Crystal, Functional, Remark, Density [g/cm³]
"amorphous hafnium silicon yttrium oxynitride (Si/(Hf+Si+Y) = 0.27, Y/(Hf+Si+Y) = 0.04, N/(N+O) = 0.5)", ML-r2SCAN+rVV10, a learned potential made the glass, 8.13